Estimates, from a fitted model

# ML-estimated energy of formation [eV/atom]; ML-estimated volume per atom [Å³ per atom]
Th2Pt10W3 = -0.68 16.98
Na2UMn2S8 = -1.1 22.5
PaI5 = -1.0 43.4
PoHI3 = -0.19 34.1
ThPO = -2.7 17.80
SrPuO3 = -3.4 15.48
Ru7Pu6 = -0.28 19.25
Cs4MgPa2MoF20 = -3.5 18.00
HgPo3O7 = -1.0 15.22
Rb2NaPuBr6 = -2.0 36.1
Ca3Th3GaAs3P4 = -1.4 24.9
Th2Nb = -0.05 27.5
U5As4 = -1.0 23.2
Th2Mg3 (P-3m1) = -0.07 27.3
Ti2.85Th0.15N1.29 (R-3m) = -1.2 13.35
dicesium uranium hexabromide = -1.9 37.4
Ag4NpO5 = -1.3 14.58
U0.9Ti2.1O6 = -3.4 12.18
Y2.98Th0.02Fe5O12 (Ia-3d) = -2.6 11.86
UTeS5 = -0.77 25.0
Gd2.97Th0.03Fe5O12 (Ia-3d) = -2.6 12.11
K2ThSiGe4O13 = -2.5 14.94
U2Cs4SiO10 = -3.0 19.29
K4U2CO10 = -2.7 16.51
Th2Co = -0.23 25.0
NaPaGe2O7 = -2.6 13.68
NaPuTl2Cl6 = -1.9 29.3
UBi2O6 = -2.2 14.74
ThRu0.4Co1.6 = -0.29 17.11
U2GeH4S10 = -0.79 21.6
AmAs = -1.5 25.6